Machine-learning estimates, not calculations

Q: What does ML-estimated r2SCAN+rVV10 give for face-centered cubic Au(100) on top of trirutile MgSb₂O₆(001) (remark: this method failed a lab check: work of separation)?
A: The work of separation is 1.37 J/m².

Task: estimate the ML-estimated r2SCAN+rVV10 result for bct In(101) on top of orthorhombic SrSnO₃(010) (remark: this method failed a lab check: work of separation).
Answer: work of separation 1.24 J/m²

Q: What does ML-estimated r2SCAN+rVV10 give for FeB-type TiB(101) on top of orthorhombic MoP₂(111)?
A: The work of separation is 4.36 J/m².

Q: What does ML-estimated r2SCAN+rVV10 give for cubic ScS(100) on top of cubic LaRu₂(100)?
A: The work of separation is 2.02 J/m².

Q: What does ML-estimated r2SCAN+rVV10 give for Cmc21 Si2N2O(100) on P63/mmc BaNiO3(10-10)?
A: The work of separation is 2.06 J/m².

Task: estimate the ML-estimated r2SCAN+rVV10 result for wolframite-type InNbO₄(010) on top of trigonal Hf₂N₂S(011̄1).
Answer: work of separation 1.3 J/m²

Task: estimate the ML-estimated r2SCAN+rVV10 result for CsCl-type ErMg(110) on top of cubic Pd₃Sn(100).
Answer: work of separation 3.94 J/m²

Task: estimate the ML-estimated r2SCAN+rVV10 result for rhombohedral ZrCl₂(0001) on top of monoclinic Pb₂O₃(101̄).
Answer: work of separation 0.31 J/m²